Rough figures, taken from calculations and perturbed at random.

We consider a PbSnO3/BaZr0.25Ti0.75O3 heterostructure on BaZr0.25Ti0.75O3(001) (remark: this method failed a lab check: barrier for electrons), for which the approximate dielectric-dependent hybrid with spin–orbit coupling conduction band offset (second layer relative to the first layer) is about -0.04 eV.
If you need the complex binding energy (Fermi level at the conduction band minimum, energy released on pairing) for interstitial N next to interstitial O in 4H-SiC (P63mc) (remark: N_i–O_i can rearrange into a lower defect; N_i can rearrange into a lower defect), approximate DFT-HSE06 gives 0.90 eV.
In the approximate DFT-r2SCAN description of K in hcp Co at 800 K, the segregation energy at the most favorable site is about -1.3 eV.
Based on approximate HSE06 with spin–orbit coupling, the conduction band offset (second layer relative to the first layer) for an AlGaAs (Al content 37.5%)/InGaP (In content 31.25%) heterostructure on GaAs(001) is estimated at about -0.2 eV.
The approximate DFT-HSE06 number for the complex binding energy (neutral pair from neutral constituents, energy released on pairing) of gallium-site calcium adjacent to oxygen-site nitrogen in beta-Ga2O3 is 0.76 eV.
Approximate r2SCAN+rVV10 with HSE06 band edges predicts the Schottky barrier to the valence band for ZnAl2Te4(100) contacted by HfW2(100) (remark: this method failed a lab check: a barrier's change between two metals on one substrate) to be about 0.36 eV.
Entry for In migration by the vacancy mechanism in HfO2 (P21/c, monoclinic, on Hf's site, paired with a vacancy of Hf, charge -5) (remark: The guest and the vacancy have formal charges of one sign, so they may repel, and be kept together only by the definition): approximate DFT-r2SCAN activation barrier for 3D migration (upper bound) = 3.8 eV.
With exchange and correlation described by approximate DFT-HSE06, the metastable transition level ε(4+/3+) measured down from the CBM for nitrogen-site carbon adjacent to gallium-site zinc in GaN is about 2.20 eV.
The approximate HSE06 with spin–orbit coupling valence band offset (first layer relative to the second layer) for an In0.3125Al0.625Ga0.0625As0.0625P0.9375/GaAs heterostructure on GaAs(001) is -0.75 eV.
Q: What is the approximate r2SCAN+rVV10 with HSE06 band edges conduction band offset (top layer relative to the bottom layer) for a bilayer with GaS on top of PbBi2Te4? A: about 1.2 eV.
What does approximate DFT-HSE06 give for the 3D migration barrier of migration of the phosphorus interstitial in bixbyite Y2O3 (1- charge state)? 0.97 eV.
With exchange and correlation described by approximate r2SCAN+rVV10 with HSE06 band edges, the Schottky barrier to the valence band for Pm-3m FeNi3(110) on Pnma LaLuO3(001) (remark: this method failed a lab check: a barrier's change between two metals on one substrate) is about 3.8 eV.
Within approximate DFT-HSE06, the transition level ε(2-/4-) measured from the VBM for yttrium-site silicon adjacent to an yttrium vacancy defect in cubic Y2O3 (remark: the host may rearrange around Si_Y–v_Y(-4); Si_Y–v_Y(-4) may not be converged) comes to 5.50 eV.
With exchange and correlation described by approximate r2SCAN+rVV10, the work of separation W_sep for the tetragonal MoO2(100)/AgTaF6(102) interface (remark: this method failed a lab check: work of separation) is 0.49 J/m².
We consider Cl migration by the vacancy mechanism in BeO (P63mc, wurtzite, on O's site, paired with a vacancy of O, charge +1) (remark: At the highest saddle the closed shell isn't the lowest electronic state), for which the approximate DFT-r2SCAN activation barrier for 3D migration (upper bound) is about 4.88 eV.
